Values estimated by a neural network for possibly hypothetical materials (not simulated directly)

Q: What does ML-DFT-r2SCAN give for PbReO4Cl (Pmn21)?
A: The bulk elastic modulus is 29.8 GPa.

Task: estimate the ML-DFT-r2SCAN result for KBiLi$_2$S$_3$ (potassium bismuth lithium sulfide) (P$\bar{1}$).
Answer: effective mass of holes 2.30 m_0

Q: What does ML-HSE06 with spin–orbit coupling give for a Mg$_x$Zn$_{1-x}$O (x = 0.125)/Mg$_x$Zn$_{1-x}$O (x = 0.375) heterostructure on Al$_{0.375}$Ga$_{0.625}$N(0001) (remark: this method failed a lab check)?
A: The VBO (Mg$_{0.125}$Zn$_{0.875}$O − Mg$_{0.375}$Zn$_{0.625}$O) is 0.26 eV.

Task: estimate the ML-DFT-r2SCAN result for Rh on AlGaN2(0001).
Answer: areal energy density of the interface 1.04 J/m2

Task: estimate the ML-G0W0 with spin-orbit coupling result for Sc$_2$CuSe (scandium copper selenide) (P$\bar{6}$m2).
Answer: predicted E$_{gap}$ 0.50 eV

Q: What does ML-DFT-HSE06 give for Cs$_4$PbBr$_6$ (cesium lead bromide) (Pbam)?
A: The predicted E$_{gap}$ is 4.63 eV.

Task: estimate the ML-r2SCAN with HSE06 band edges result for VSn$_2$ deposited on F-terminated diamond(110) (remark: this method failed a lab check).
Answer: n-type Schottky barrier 0.79 eV

Q: What does ML-r2SCAN+rVV10 give for the (120) surface of NaLiAuSbS4 (I-4)?
A: The E$_{vac}$ − E$_{VBM}$ is 5.54 eV.

Q: What does ML-DFT-r2SCAN give for Ta5Si3 on α-Ga2O3(0001)?
A: The areal energy density of the interface is 0.02 J/m2.

Task: estimate the ML-DFT-r2SCAN result for the $\mathrm{Va_{O}}^{0}$ defect in Li$_3$TaO$_4$ (lithium tantalum oxide) (C2/c) (oxygen-rich environment).
Answer: defect formation energy 6.71 eV

Q: What does an ML model of a calculation of effective masses (r2SCAN on HSE06's structure, without spin-orbit coupling) give for AgTaO$_3$ (silver tantalum oxide) (P2$_1$/m)?
A: The average hole effective mass is 3.3 m_0.

Q: What does ML-DFT-r2SCAN give for Y$_5$Fe$_5$Ir$_3$Pd intermetallic (Pmmm)?
A: The shear modulus μ is 45.4 GPa.

Q: What does ML-DFT-HSE06 give for Li on S's site in Li3SbS3 (Pna21) (remark: further charges may be stable)?
A: The transition level ε(0/-) measured from the VBM is 2.44 eV.

Task: estimate the ML-r2SCAN+rVV10 with HSE06 band edges result for the HfO$_2$(001) [Pbca]/SiS$_2$(010) [Ibam] interface.
Answer: VBO (HfO$_2$ − SiS$_2$) -1.59 eV

Task: estimate the ML-HSE06 with spin-orbit coupling where it matters, averaged at 300 K, over all directions result for Mn1 Se1 Te1 (P2$_1$3).
Answer: HSE06 mean hole effective mass m$_h$* 0.48 m_0

Q: What does ML-HSE06 on a learned potential's paths give for Se migration by the vacancy mechanism in Mg3Te2Se (F-43m) (charge: -2, path: the easiest)?
A: The migration energy barrier is 1.51 eV.

Q: What does ML-DFT-r2SCAN give for Br3 Na2 O9 P1 Tc2 (C2/c)?
A: The electron effective mass is 17.8 m_0.

Q: What does ML-DFT-r2SCAN give for the (21$\bar{3}$1) face of Ti$_5$Si (titanium silicide) (R32)?
A: The E$_{surf}$ is 2.15 J/m2.

Q: What does ML-r2SCAN+rVV10 give for the (3 1 0) B1 Se4 Y5 surface (I4/m)?
A: The electron work function is 2.80 eV.

Q: What does ML-DFT-r2SCAN give for Ti$_3$Be$_4$C$_5$ (titanium beryllium carbide) (R$\bar{3}$m)?
A: The shear modulus μ is 218 GPa.

Q: What does ML-DFT-r2SCAN give for the $\mathrm{Va_{Se}}^{0}$ defect in K$_2$Pt$_3$Se$_4$ (potassium platinum selenide) (Fddd) (selenium-rich environment)?
A: The defect formation energy is 2.46 eV.

Q: What does ML-r2SCAN on a learned potential's paths give for platinum vacancy diffusion in Pt (P6$_3$/mmc) (path: the easiest)?
A: The migration energy barrier is 1.10 eV.

Task: estimate the ML-DFT-r2SCAN result for Mg in Ni at 450 K.
Answer: free energy change per solute atom on segregation from the bulk to grain boundaries -0.59 eV

Q: What does ML-DFT-r2SCAN give for ScHf11N16 (P2)?
A: The shear modulus μ is 119 GPa.

Task: estimate the ML-r2SCAN+rVV10 with HSE06 band edges result for rhombohedral trifluoride-structured AlF$_3$(10$\bar{1}$0) with an Os(0001) overlayer.
Answer: n-type Schottky barrier 2.99 eV

Task: estimate the ML-r2SCAN with HSE06 band edges result for Yb on Ca's site in Ca4Si2O7F2 (P21/c) (remark: further charges may be stable).
Answer: transition level ε(+/0) measured from the VBM 3.99 eV

Task: estimate the ML-r2SCAN+rVV10 with HSE06 band edges result for orthorhombic perovskite-structured LaScO$_3$(100) with a Ce(001) overlayer.
Answer: n-type Schottky barrier 1.28 eV

Task: estimate the ML-DFT-PBEsol result for Al$_4$Zn$_3$O$_9$ (aluminum zinc oxide) (P2$_1$/c).
Answer: bulk elastic modulus 155 GPa

Q: What does ML-r2SCAN+rVV10 give for the CaSe$_3$ bilayer (remark: this method failed a lab check)?
A: The work of separation is 0.334 J/m2.

Q: What does ML-DFT-r2SCAN give for Rb4ThO4 (C2/m)?
A: The electron effective mass is 0.56 m_0.

Q: What does ML-DFT-r2SCAN give for glassy Ta$_{0.58}$In$_{0.24}$Al$_{0.18}$O$_{2.08}$ (remark: a learned potential made the glass)?
A: The ε(0) is 15.7.

Task: estimate the ML-DFT-r2SCAN result for non-crystalline Mo$_{0.72}$W$_{0.07}$B$_{0.21}$ (remark: a learned potential made the glass).
Answer: ρ 10.00 g/cm3